formula & space group & case & theory & remark & result \\
\hline
Be(0001)/TiO$_2$(100) (rutile structure) & - & - & ML-r2SCAN+rVV10 with HSE06 band edges & - & n-type Schottky barrier 0.41 eV \\
non-crystalline Al$_{25}$Sn$_{10.2}$Ga$_{2.7}$O$_{62}$ & - & - & ML-r2SCAN meta-GGA & a learned potential made the glass & static dielectric constant 10.7 \\
cubic Ca$_4$IrSn$_{12}$ & No. 229 & - & ML-r2SCAN meta-GGA & - & compression modulus 55 GPa \\
hexagonal GaS & No. 194 & P$_{S}$ defect & ML-r2SCAN+rVV10 with HSE06 band edges & further charges may be stable & (0/-1) thermodynamic transition level above the valence band edge 0.50 eV \\
Si0.96875Sn0.03125/MgS on GaAs(110) & - & - & ML-HSE06+SOC & this method failed a lab check & CBM of MgS relative to Si$_{0.96875}$Sn$_{0.03125}$ 0.67 eV \\
NiPt15Se16 & Fmmm & - & ML-HSE06 hybrid DFT & - & predicted band gap E$_g$ 0.93 eV \\
Zn(0001)/WO$_3$($\bar{1}$01) (monoclinic tungsten trioxide structure) & - & - & ML-r2SCAN+rVV10 & this method failed a lab check & work of separation (WoS) 0.50 J/m² \\
Mg7Sc3S2 & Cmmm & (010) surface & ML-r2SCAN+rVV10 & - & vacuum work function 3.41 eV \\